Estimated by a model fitted to DFT

rhombohedral LiPb (11-20)/orthorhombic GaO2H (100) interface
functional: surrogate r2SCAN+rVV10
remark: this method failed a lab check: work of separation
work per unit area to separate the interface into two free surfaces: 0.6 J/m^2

cubic thorium dioxide (110)/tetragonal PZT 50/50 (100) [perovskite (110)] interface
functional: surrogate r2SCAN+rVV10
work per unit area to separate the interface into two free surfaces: 1.6 J/m^2

tetragonal chromium dioxide (110)/tetragonal V3B2 (100) interface
functional: surrogate r2SCAN+rVV10
work per unit area to separate the interface into two free surfaces: 4.1 J/m^2

platinum (001)/N-terminated molybdenum mononitride (11−20)
functional: surrogate r2SCAN+rVV10
remark: this method has passed no lab check, and failed one on pairs that react
reversible work per unit area to separate the interface into two free surfaces: 2.4 J/m^2